ordered BaTe0.75S0.25 (P2/c) was studied in ML-r2SCAN+rVV10, where its hole effective mass equals 0.8 m_e.
Within ML-r2SCAN, K2TiAl5O10·4H2O (C222_1) is found to have a hole effective mass of 24 m_e.
Within ML-r2SCAN+rVV10, C11H16Cl3N5Pd (P-1) is found to have a hole effective mass of 14 m_e.
La3AgGeS7 (P6_3) was studied in ML-r2SCAN, where its hole effective mass equals 1.6 m_e.
Within ML-r2SCAN+rVV10, Ba3Ca3Po2Pd2I7N3 (P-1) is found to have a hole effective mass of 1.4 m_e.
Na3VO2S2 (Pbca) was studied in ML-r2SCAN, where its hole effective mass equals 6 m_e.
Within ML-r2SCAN, Ra2PrSbO6 (Fm-3m) is found to have a hole effective mass of 2.7 m_e.
Within ML-r2SCAN+U, HgNi15TiSi7O32 (Cm) is found to have a hole effective mass of 6 m_e.